Machine-learning estimates for known or invented materials.

At the ML-r2SCAN+rVV10 shifted to the HSE06 gap level, RbTlSe (P4/nmm) shows a direct absorption at 589 nm of 3.8 per μm.

At the ML-r2SCAN+rVV10 level, Al(111) deposited on TiO2-terminated cubic perovskite-type SrTiO3(001) shows a spacing of 2.01 Å.

At the ML-r2SCAN+U level, a neutral v_O center in titanium(IV) oxide (P42/mnm) shows a change of the net moment by a vacancy of 0.714 μB.

According to ML-r2SCAN, NiRh2Pd5 (F222) has an elastic constant (C12) of 153 GPa.

At the ML-r2SCAN level, Sc2AgZn2 (P4/mbm) shows a states at the Fermi level of 0.77 per eV per atom.

At the ML-HSE06+SOC level, the AlSb0.1875As0.8125–In0.5Al0.375Ga0.125As heterointerface, (001) orientation, at the in-plane lattice constant of GaAs shows an estimated first layer's gap of 1.51 eV.

At the ML-r2SCAN level, LaAgSe2 (P212121) (T/K = 300) shows a lattice thermal conductivity (c) of 0.69 W/(m K).

According to ML-HSE06, a (100)-oriented CuMgCr2O8 surface (C2/m) (from the bulk band edges) has an electron affinity of 6.65 eV.

According to ML-r2SCAN+U shifted to the HSE06 gap, Pb4MnTiO8 (Cmmm) has a refractive index at long wavelengths of 2.49.

According to ML-r2SCAN, Y2HfSe4 (C2/m) has a resistivity times mean free path along best axis of 82 ×10⁻¹⁶ Ω m².

At the ML-r2SCAN+rVV10 level, a-Ge0.45Ga0.41S0.14 (remark: a learned potential made the glass) shows a mean coordination of 4.2.

According to ML-HSE06, Pb3Sr2O8 (R-3m) has an estimated band gap with spin-orbit coupling of 2.26 eV.